Properties predicted by machine learning (not first-principles results)

ML-r²SCAN predicts that the (20-21) surface of YIrBi in P-62m has a γ_surf of 0.93 J/m².

ML-HSE predicts that In2GaAlO6 in P-6m2 has a predicted band gap E_g of 3.48 eV.

ML-r²SCAN gives a (100)-oriented Ta3Zr5Ba3LiO21 surface in Cmc21 a γ_surf of 1.11 J/m².

ML-r²SCAN gives W2Gd3Yb3O15 in C2221 (T = 300 K) a κ_lat without phonon-isotope scattering of 2.75 W/m·K.

ML-r²SCAN gives a neutral V_Zn center in Zn3Sc2Si in P63/mmc (Zn-rich chemical potentials) an E_form of 1.45 eV.

ML-HSE predicts that a Ti_i center in ZrTiO4 in P-1 (remark: further charges may be stable) has an ε(+/0) − E_v of 4.28 eV.

an ML model of a dielectric-dependent hybrid + SOC gives the β-Al0.25In0.25Ga1.5O3/β-Al1.5In0.25Ga0.25O3 heterojunction, (010) orientation, at the in-plane lattice constant of β-Al0.5Ga1.5O3 (remark: this method failed a lab check) a ΔE_v (β-Al0.25In0.25Ga1.5O3 relative to β-Al1.5In0.25Ga0.25O3) of 0.23 eV.

ML-DD-RSH-CAM gives a Cl_S center in strontium trisulfide (SrS3) in P-421m (remark: further charges may be stable) an ε(0/-) − E_v of 1.41 eV.